Properties predicted by machine learning for possibly hypothetical materials (not first-principles results).

* amorphous Ge0.6Mg0.4O1.37N0.15/4H-SiC: ML-r²SCAN with hybrid band edges (remark: a learned potential made the glass; this method failed a lab check) conduction-edge offset (Ge0.6Mg0.4O1.37N0.15 relative to 4H-SiC) -0.11 eV
* amorphous Al0.6Ni0.4O1.3/gallium nitride: ML-r²SCAN with hybrid band edges (remark: a learned potential made the glass; this method failed a lab check) conduction-edge offset (Al0.6Ni0.4O1.3 relative to GaN) 2.06 eV
* amorphous GexSi1−xO2 (x = 0.9)/germanium: ML-r²SCAN with hybrid band edges, after melting in r²SCAN (remark: this method failed a lab check) conduction-edge offset (Ge0.9Si0.1O2 relative to Ge) 1.67 eV
* amorphous Ba0.8Y0.2O1.1/4H-SiC: ML-r²SCAN with hybrid band edges (remark: a learned potential made the glass; this method failed a lab check) conduction-edge offset (Ba0.8Y0.2O1.1 relative to 4H-SiC) -0.46 eV
* amorphous ZrxGe1−xO2 (x = 0.8)/gallium nitride: ML-r²SCAN with hybrid band edges (remark: a learned potential made the glass; this method failed a lab check) conduction-edge offset (Zr0.8Ge0.2O2 relative to GaN) 1.51 eV
* amorphous Er0.5Zn0.5O0.91N0.23 on 4H-SiC: ML-r²SCAN with hybrid band edges (remark: a learned potential made the glass; this method failed a lab check; 4f levels left out) conduction-edge offset (Er0.5Zn0.5O0.91N0.23 relative to 4H-SiC) -0.96 eV
* amorphous Al0.6Si0.4O1.9/gallium nitride: ML-r²SCAN with hybrid band edges (remark: a learned potential made the glass; this method failed a lab check) conduction-edge offset (Al0.6Si0.4O1.9 relative to GaN) 3.54 eV
* amorphous B2Sr2O5/germanium: ML-r²SCAN with hybrid band edges (remark: a learned potential made the glass; this method failed a lab check) conduction-edge offset (B2Sr2O5 relative to Ge) 2.95 eV
* amorphous Mg0.5Si0.5O0.91N0.39/gallium nitride: ML-r²SCAN with hybrid band edges (remark: a learned potential made the glass; this method failed a lab check) conduction-edge offset (Mg0.5Si0.5O0.91N0.39 relative to GaN) 2.33 eV
* amorphous Sm0.7Ti0.3O1.65 on monolayer WS2: ML-r²SCAN with hybrid band edges (remark: a learned potential made the glass; this method failed a lab check; 4f levels left out) conduction-edge offset (Sm0.7Ti0.3O1.65 relative to WS2) 2.60 eV
* amorphous B0.5Si0.5O0.7N0.7/indium antimonide: ML-r²SCAN with hybrid band edges (remark: a learned potential made the glass; this method failed a lab check) conduction-edge offset (B0.5Si0.5O0.7N0.7 relative to InSb) 4.43 eV
* amorphous BeZrO3/3C-SiC: ML-r²SCAN with hybrid band edges (remark: a learned potential made the glass; this method failed a lab check) conduction-edge offset (BeZrO3 relative to 3C-SiC) 2.46 eV
* amorphous La0.8Ta0.2O1.7/gallium nitride: ML-r²SCAN with hybrid band edges (remark: a learned potential made the glass; this method failed a lab check) conduction-edge offset (La0.8Ta0.2O1.7 relative to GaN) 1.86 eV
* amorphous B0.9Ca0.1O1.05N0.26/1L-WS2: ML-r²SCAN with hybrid band edges (remark: a learned potential made the glass; this method failed a lab check) conduction-edge offset (B0.9Ca0.1O1.05N0.26 relative to WS2) 2.87 eV
* amorphous BScO3 on monolayer MoSe2: ML-r²SCAN with hybrid band edges (remark: a learned potential made the glass; this method failed a lab check) conduction-edge offset (BScO3 relative to MoSe2) 2.36 eV
* amorphous SixHf1−xO2 (x = 0.9)/InGaAs2: ML-r²SCAN with hybrid band edges (remark: a learned potential made the glass; this method failed a lab check) conduction-edge offset (Si0.9Hf0.1O2 relative to InGaAs2) 4.62 eV